Estimated by a model fitted to DFT

the Li(110)/cubic GeTe(100) interface was studied in ML-predicted r²SCAN+rVV10 (remark: this method failed a lab check: work of separation), where its separation work equals 1.54 J/m².

I-4 Ni3P(110) on Pmmn TaNi3(001) was studied in ML-predicted r²SCAN+rVV10, where its separation work equals 3.53 J/m².

the Ag(111)/ZrGe₂(021) interface was studied in ML-predicted r²SCAN+rVV10, where its separation work equals 1.81 J/m².

Within ML-predicted r²SCAN+rVV10, the BaCu₂Se₂(100)/AgAlSe₂(110) interface is found to have a separation work of 1 J/m².

Within ML-predicted r²SCAN+rVV10, TiAl(101) bonded to CaSnO₃(001) (orthorhombic perovskite structure) (remark: this method failed a lab check: a work of adhesion's change between two substrates) is found to have an ideal work of separation (W_sep) of 3.47 J/m².

Within ML-predicted r²SCAN+rVV10, Pm-3m YPd3(110) on P63/mmc SrIn2P2(10-10) (remark: this method failed a lab check: work of separation) is found to have a separation work of 1.87 J/m².

the FeNi₃(110)/NdSe₂(102̄) interface was studied in ML-predicted r²SCAN+rVV10 (remark: this method failed a lab check: work of separation), where its separation work equals 2.46 J/m².

the Pd₃Te₂(010)/Nb₄AlC₃(0001) interface was studied in ML-predicted r²SCAN+rVV10, where its separation work equals 3.38 J/m².